Machine-learning estimates for known or invented materials (not first-principles results):

formula & symmetry & method & remark & result \\
\hline
film of a-In$_{0.6}$Zn$_{0.4}$O$_{1.3}$ on GaN & - & ML-r²SCAN with hybrid band edges & a learned potential made the glass; this method failed a lab check & conduction band offset (barrier for electrons) -1.59 eV \\
K$_3$Na$_2$InGe$_2$Te$_8$ & C2 & ML-r²SCAN & - & direction-averaged phonon thermal conductivity of the isotopically pure crystal at 300 K from the Boltzmann transport equation with r2SCAN 0.305 W/m-K \\
Mg4Pt2InSi & P-6m2 & ML-r²SCAN & - & bulk modulus B 98 GPa \\
cubic ZnS(110)/Ni$_3$P(110) & - & ML-r²SCAN+rVV10 & this method failed a lab check & work of separation 1.00 J/m^2 \\